Surrogate-model predictions

monoclinic HfO2, nearest-neighbor pair of selenium at an oxygen site and substitutional iron on the hafnium sublattice by ML-predicted HSE06 => binding energy (positive if they attract) (Fe_Hf(-1) + Se_O(+2) → Fe_Hf–Se_O(+1)) 1.6 eV
hafnon, HfSiO4, nearest-neighbour configuration of the V_Si defect and the Ni-on-Hf substitution by ML-estimated HSE06 (remark: shallow levels aren't counted) => transition level above valence band (0/-1) 1.76 eV
zinc-blende GaSb, Cr_i-H_i pair by ML-HSE06 => binding energy of the complex formed via Cr_i(+1) + H_i(-1) → Cr_i–H_i(0) 0.95 eV
4H-SiC, Ti on Si's site next to Ti on Si's site by surrogate HSE06 (remark: shallow levels aren't counted) => E(0/-1) − E_VBM 2.85 eV
wurtzite AlN, B_Al-Mo_Al complex by surrogate HSE06 (remark: shallow levels aren't counted) => ε(-1/-2) measured down from the conduction band edge 0.18 eV
β-Ga2O3, I substituting for O paired with the Mn_i defect at nearest-neighbour distance by ML-estimated HSE06 => fixed-charge binding energy (q = +5) -1.67 eV